Approximate values from a learned model.

Calculations on the Bi0.5Y0.5InO3/Na0.5K0.5NbO3 interface grown on LaGaO3(001) with an ML model of a dielectric-dependent hybrid+SOC (remark: this method failed a lab check) yield a conduction band offset of K0.5Na0.5NbO3 with respect to Y0.5Bi0.5InO3 of -1.96 eV.
Calculations on the β-Ga1.75Al0.25O3/β-Al0.75In0.5Ga0.75O3 interface grown on β-Al0.75In0.25GaO3(010) with an ML model of a dielectric-dependent hybrid+SOC (remark: this method failed a lab check) yield a conduction band offset of β-Al0.75In0.5Ga0.75O3 with respect to β-Al0.25Ga1.75O3 of -0.29 eV.
With an ML model of a dielectric-dependent hybrid+SOC, we obtain for β-Al0.5In0.5GaO3/β-Al0.5In0.25Ga1.25O3 on β-Al0.5In0.5GaO3(−201) (remark: this method failed a lab check) a conduction band offset of β-Al0.5In0.25Ga1.25O3 with respect to β-Al0.5In0.5GaO3 of 0.06 eV.
With an ML model of a dielectric-dependent hybrid+SOC, we obtain for NaNbO3/K0.5Na0.5NbO3 on LaAlO3(001) (remark: this method failed a lab check) a conduction band offset of K0.5Na0.5NbO3 with respect to NaNbO3 of -0.23 eV.
With an ML model of a dielectric-dependent hybrid+SOC, we obtain for the Pb0.5Ba0.5HfO3/Ca0.5Ba0.5HfO3 interface grown on SrTiO3(001) (remark: this method failed a lab check) a conduction band offset of Ba0.5Ca0.5HfO3 with respect to Ba0.5Pb0.5HfO3 of 1.19 eV.
Calculations on the β-AlGaO3/β-Al0.5In0.25Ga1.25O3 interface grown on β-Al0.25Ga1.75O3(−201) with an ML model of a dielectric-dependent hybrid+SOC (remark: this method failed a lab check) yield a conduction band offset of β-Al0.5In0.25Ga1.25O3 with respect to β-AlGaO3 of -0.59 eV.
With an ML model of a dielectric-dependent hybrid+SOC, we obtain for the SrHfO3/CaZrO3 interface grown on KTa0.75Sb0.25O3(001) (remark: this method failed a lab check) a conduction band offset of CaZrO3 with respect to SrHfO3 of -0.16 eV.
Calculations on the SrTi0.5Hf0.5O3/KSb0.25Ta0.75O3 interface grown on AgSbO3(001) with an ML model of a dielectric-dependent hybrid+SOC (remark: this method failed a lab check) yield a conduction band offset of KTa0.75Sb0.25O3 with respect to SrHf0.5Ti0.5O3 of -0.81 eV.